Output of a DFT surrogate for materials that may not exist:

Crystal	Symmetry	Case	Method	Remark	Result
CsBa₂HfAl₃Ni₃	Pmc2₁	-	ML-DFT-r2SCAN	-	cohesive energy 3.83 eV/atom
Zn3In2SeS5	P21/m	-	ML-DFT-r2SCAN	-	hole polaron binding 53 meV
Ru₇RhGe₁₂	P4̄	-	ML-DFT-r2SCAN	-	magnetisation 0.017 T
TbN(100)/SnO₂(101), coincidence cell 2	-	-	ML-r²SCAN+rVV10 with HSE06 band edges	4f levels left out	conduction offset (film less substrate) 0.67 eV
barium gallate	Ama2	-	ML-DFT-r2SCAN	-	total infrared intensity 3716 km/mol
NbIr(110) contact to ferroelectric orthorhombic HfO₂(210)	-	-	ML-r²SCAN+rVV10 with HSE06 band edges	this method failed a lab check	hole barrier 4.11 eV
potassium cadmium trifluoride	P2₁/m	-	ML-DFT-r2SCAN	-	ionic permittivity 4.9
BaSrCl₂F₂	P4mm	-	ML-r²SCAN shifted to the HSE06 gap	-	refractive index at 589 nm (across c) 1.69
CaY₃Mg₃Al₄PdAu₄	R3m	-	ML-DFT-r2SCAN	-	elastic constant (C33) 129 GPa
Ga₄Sb₃P	I4̄2m	T = 300 K	ML-r²SCAN+rVV10	-	median speed (heat carriers) 2.33 km/s
CoH₂₀C₁₆S₂N₁₄	P1̄	-	ML-r²SCAN+rVV10	-	elastic constant (C11) 24 GPa
Mg₄Li₁₀Ge	I4/m	-	ML-DFT-r2SCAN	-	lowest plasmon 10.0 eV
Sr2Cu3GaY4	P-4m2	-	ML-DFT-r2SCAN	-	mean sound speed 2.27 km/s
Cu6Hg2GeS8	P-4m2	-	ML-DFT-r2SCAN	-	zero point energy 34.2 meV/atom
aluminium tantalate	P2/c	T = 300 K	ML-DFT-r2SCAN	-	median free path (heat carriers) 51 nm
FeP₂(101)/TaBO₄(110) interface	-	-	ML-r²SCAN+rVV10	-	interface dipole -0.41 eV